# Properties predicted by machine learning for materials that may not exist (not calculations)

SiGe3 covered by a-Mg0.8Nb0.2O1.3 | ML-r2SCAN with hybrid band edges (remark: a learned potential made the glass; this method failed a lab check) | electron barrier height 2.0 eV
orthorhombic YAlN2 [Pna21] | ML-r2SCANh | formation enthalpy -1.6 eV per atom
tetragonal LiAlSnS4 [I-4] | ML-DFT-r2SCAN | optical dielectric constant calculated with r2SCAN 4.6
rhombohedral RbCeSe2 [R-3m] | ML-r2SCAN+rVV10 and HSE06 | low-frequency dielectric constant 11
monoclinic Y2CaCo2 [C2/c] | ML-DFT-r2SCAN | bare plasma frequency ωpl 1.4 eV
amorphous Al49La27Si24 oxide | ML-DFT-r2SCAN (remark: a learned potential made the glass) | predicted Eg (with band tails) 4.3 eV
monoclinic Sn6Te5Se [C2/m], Se_i migration, path: the easiest | ML-r2SCAN+rVV10 on a learned potential's paths | Em 0.6 eV
monoclinic HfO2(11-1) [P21/c] | ML-DFT-r2SCAN | ionization potential (IP) 6.9 eV